Rough figures, taken from calculations and perturbed at random

Q: What does approximate r2SCAN give for mobile interstitial As with charge -1 in monoclinic HfO2?
A: The kinetic barrier to long-range diffusion (within the (1 0 0) plane) is 1.8 eV.

Q: What does approximate HSE06 give for a complex of a C_O substitution and a vacant O site in monoclinic Ga2O3 (remark: C_O–v_O(+6) may not be converged; the host may rearrange around C_O–v_O(+4); the host may rearrange around C_O–v_O(+6))?
A: The +6/+4 level relative to the VBM is 1.77 eV.